Learned estimates of DFT results for known or invented materials (not simulated directly):

When Cs2Sn2S5 in P1 is calculated with ML-r²SCAN+SOC, the coefficient α of the SOC-induced valence-band spin splitting is 0.0838 eV Å.
When tetragonal Ag3NbF8 in #121 is calculated with ML-r²SCAN shifted to the HSE06 gap, the optical birefringence (λ → ∞) is 0.0227.
We ran ML-r2SCAN on monoclinic GeBr2F10 in #14 and found that its Eg (r2SCAN, no SOC) is 3.56 eV.
When orthorhombic Cu2HgSiTe4 in #60 is calculated with ML-r2SCAN, the atomisation energy per atom is 2.86 eV atom⁻¹.
We ran ML-r2SCAN on La6P3SeS2 in C2/m and found that its absorption cross section per particle volume (C_abs/V) for a small sphere immersed in water, 700 to 1350 nm is 25.7 μm²/μm³.
When monoclinic Al3Zn5Ga2B5O20 in #8 is calculated with ML-r2SCAN, the electron Fröhlich parameter αe is 1.76.
When triclinic Na2HfGe2O7 in #2 is calculated with ML-r2SCAN, the F_vib including zero-point energy at 200 K is 53.4 meV/atom.
We ran ML-r2SCAN on triclinic ZnGa2SeS3 in #1 and found that its volume per atom is 21.9 A^3/atom.